Surrogate-model predictions

Compound & Method & Remark & Interfacial work of separation [J/m^2] \\
\hline
tetragonal NbRu(110)/hexagonal Pt$_2$Si$_3$(0001) & ML-predicted r²SCAN+rVV10 & - & 4.1 \\
W(110) coating on SrMoO$_4$(112) & ML-predicted r²SCAN+rVV10 & this method failed a lab check: a work of adhesion's change between two substrates & 1.2 \\
Au(001) coating on Mo-terminated Mo$_3$Si(001) & ML-predicted r²SCAN+rVV10 & this method has passed no lab check, and failed one on pairs that react & 3.2 \\
orthorhombic MoGe$_2$(100)/hexagonal CrSb(0001) & ML-predicted r²SCAN+rVV10 & - & 2.7 \\
MAX-phase Zr$_2$InN(10$\bar{1}$0)/rhombohedral NiS(02$\bar{2}$1) & ML-predicted r²SCAN+rVV10 & - & 2.3 \\
F-43m GaAs(110) on R-3m GaGeTe(0001) & ML-predicted r²SCAN+rVV10 & - & 0.2 \\
Cmcm YGe(010) on I4/mmm HfH2(101) & ML-predicted r²SCAN+rVV10 & - & 2.2 \\
trigonal NiTe$_2$(0001)/trigonal CaCd$_2$P$_2$(0001) & ML-predicted r²SCAN+rVV10 & this method failed a lab check: work of separation & 0.6 \\